Surrogate-model predictions

| Compound | Theory | Remark | W_sep [J/m2] |
|---|---|---|---|
| monoclinic BiVO₄(111̄) on a Ba₂TiSi₂O₈(110) substrate | surrogate r2SCAN+rVV10 | - | 1.45 |
| P-6m2 LiPd(10-10) on P-3m1 HfTe2(0001) | surrogate r2SCAN+rVV10 | - | 1.37 |
| Pm-3m ThRh3(111) on Pm-3m HoHg(110) | surrogate r2SCAN+rVV10 | - | 3.12 |
| Cu₂MgSiS₄(010) on a BaO(100) substrate | surrogate r2SCAN+rVV10 | - | 0.44 |
| AgMg(110)–wurtzite-structured ZnO(101̄0) interface | surrogate r2SCAN+rVV10 | this method failed a lab check: a work of adhesion's change between two substrates | 1.43 |
| ScB₁₂(110) on a Na(110) substrate | surrogate r2SCAN+rVV10 | - | 1.73 |
| Zr₅Te₄(100) on an YPtSb(110) substrate | surrogate r2SCAN+rVV10 | this method failed a lab check: work of separation | 0.78 |
| PbS(111) on an AgBr(111) substrate | surrogate r2SCAN+rVV10 | - | 0.92 |
| SnSe(010) (Cmcm) on a NdSF(001) substrate | surrogate r2SCAN+rVV10 | - | 0.36 |
| TiAlN₂(001) [rock salt (100)] on a LiTaO₃(112̄0) substrate | surrogate r2SCAN+rVV10 | this method failed a lab check: work of separation | 2.7 |
| Nb(100) on a Sn(101) substrate | surrogate r2SCAN+rVV10 | - | 3.24 |
| PtCoO₂(112̄0) on a FeCo(110) substrate | surrogate r2SCAN+rVV10 | - | 3.01 |
| Pb(001) on Cu2O(111) (cuprite structure) | surrogate r2SCAN+rVV10 | this method failed a lab check: a work of adhesion's change between two substrates | 1.11 |
| K₃P(101̄0) on a ScAl₃N₄(010) [wurtzite (11-20)] substrate | surrogate r2SCAN+rVV10 | - | 0.76 |
| Nb₄N₅(100) on a Li(100) substrate | surrogate r2SCAN+rVV10 | - | 2.59 |
| Ti₆Ge₅(110) on a Tc(101̄1) substrate | surrogate r2SCAN+rVV10 | - | 4.76 |
| ZrTe₂(0001) on an YZn(100) substrate | surrogate r2SCAN+rVV10 | - | 1.85 |
| La(001)–fluorite-structured SrF₂(110) interface | surrogate r2SCAN+rVV10 | this method failed a lab check: a work of adhesion's change between two substrates | 0.72 |
| Cu₃AsS₄(010) on a TlBiS₂(0001) substrate | surrogate r2SCAN+rVV10 | - | 0.27 |
| PbSe(110) on a Sr₂SnS₄(100) substrate | surrogate r2SCAN+rVV10 | - | 0.65 |
| MgGeN₂(100) on a Cu₂CdSiSe₄(110) substrate | surrogate r2SCAN+rVV10 | - | 0.68 |
| P-6m2 MoP(0001) on R3c BiFeO3(11-20) | surrogate r2SCAN+rVV10 | this method failed a lab check: work of separation | 3.44 |
| Ta(110) on a V₆Si₅(011) substrate | surrogate r2SCAN+rVV10 | - | 4.31 |
| YCu₅(101̄0) on a Lu(101̄1) substrate | surrogate r2SCAN+rVV10 | - | 3.08 |
| In(110) on a SnSe₂(0001) substrate | surrogate r2SCAN+rVV10 | this method failed a lab check: work of separation | 1.18 |
| CuAlTe₂(110) on a Cu₂CdGeTe₄(110) substrate | surrogate r2SCAN+rVV10 | - | 0.8 |
| Ti(0001) on a ZrMo₂O₈(201̄) substrate | surrogate r2SCAN+rVV10 | this method failed a lab check: work of separation | 4.89 |
| Rh(100) on a NiS(112̄0) substrate | surrogate r2SCAN+rVV10 | - | 3.02 |
| Pm-3m HoTl(111) on P4/nmm TaMoN(001) | surrogate r2SCAN+rVV10 | - | 1.77 |
| monoclinic MoO₂(101̄) on a Re(101̄1) substrate | surrogate r2SCAN+rVV10 | - | 3.47 |
| PtGe(001) on a Pt₂Si(101) substrate | surrogate r2SCAN+rVV10 | - | 2.41 |
| P-6m2 TaN(10-10) on F-43m BP(100) | surrogate r2SCAN+rVV10 | this method failed a lab check: work of separation | 1.95 |